Learned estimates of DFT results for materials that may not exist:

Cu2TaC2 (space group C2/c), (10-1) surface by ML-r2SCAN meta-GGA -> surface energy 1.28 J/m2
Ta4Au2N3 (space group P-3m1), (0001) surface by ML-r2SCAN meta-GGA -> surface energy 1.03 J/m2
TaNaBr3Cl3 (0 0 1) surface (space group No. 59) by ML-r2SCAN+rVV10 -> surface energy 0.11 J/m2
AlHo3C3 (3 1 1) surface (space group No. 51) by ML-r2SCAN meta-GGA -> surface energy 1.35 J/m2
Mg2PdB3C3Bi (space group P3), (10-13) surface by ML-r2SCAN meta-GGA -> surface energy 1.46 J/m2
InSb3 (3 1 0) surface (space group No. 204) by ML-r2SCAN meta-GGA -> surface energy 0.36 J/m2
Sb4O6I (space group C2/m), (11-1) surface by ML-r2SCAN+rVV10 -> surface energy 0.26 J/m2
Fe3Ga2(PO4)4 (space group P-1), (1-11) surface by ML-r2SCAN meta-GGA -> surface energy 0.65 J/m2